Neural-network predictions for real and hypothetical materials (not first-principles results):

| Compound | Space group | System | Method | Remark | Result |
|---|---|---|---|---|---|
| W4Al11 | P-1 | neutral W vacancy, W-rich | ML-r²SCAN | - | energy of formation 1.94 eV |
| O3SbSc | Pnma, orthorhombic | oxygen-site nitrogen | ML-HSE | further charges may be stable | (0/−) acceptor level above the valence band 0.65 eV |
| HfS4Sn2 | Pbam, orthorhombic | - | ML-HSE | - | estimated band-gap energy 1.48 eV |
| amorphous Te73K27 oxide | - | - | ML-r2SCAN+rVV10 | a learned potential made the glass | elastic modulus 32.0 GPa |
| Pd(001) on a Sc-terminated ScB2(11−21) substrate | - | - | ML-r2SCAN+rVV10 | this method failed a lab check | interfacial work of separation 3.81 J/m2 |
| AlN(10-10)/AgScO2(01-12) stack, fit 2 | - | - | ML-r2SCAN+rVV10 | this method failed a lab check | interfacial work of separation 1.79 J/m2 |
| Ba2Mg3AgSn4 | P-4m2 | - | ML-r²SCAN | - | heat of formation -0.50 eV per atom |
| CoI2O8 | Ama2, orthorhombic | - | ML-r2SCAN+U | - | estimated band-gap energy 1.50 eV |
| Al2Co4GaLa3Mo8 | Amm2, orthorhombic | - | ML-r2SCAN, quasi-harmonic to first order | - | average linear CTE at room temperature (r2SCAN) 7.9 10⁻⁶/K |
| HoCr2Si2 | I4/mmm | - | ML-r²SCAN | - | bulk elastic modulus 105 GPa |
| CS2 | Fd-3m, cubic | neutral carbon vacancy, in the carbon-rich limit | ML-r²SCAN | - | energy of formation 0.71 eV |
| P6/mmm La10Si8O3(10-10) on P21/c As2S3(010) | - | - | ML-r2SCAN+rVV10 with HSE06 band edges | this method failed a lab check | electron barrier height 1.26 eV |
| Au2O2Sr | I4_1/amd, tetragonal | - | ML-r²SCAN | - | mh* 1.01 mₑ |
| amorphous Zr54Si46 oxynitride with 30% N | - | - | ML-r2SCAN+rVV10 | a learned potential made the glass | material density 4.29 g/cm3 |
| BaGeMgSe4 | Amm2, orthorhombic | - | ML-r2SCAN+rVV10 | - | electron band mass 0.56 mₑ |
| Ga4O16Ti5 | C2/m, monoclinic | oxygen vacancy | ML-HSE | further charges may be stable | (+/0) donor level above the valence band 3.76 eV |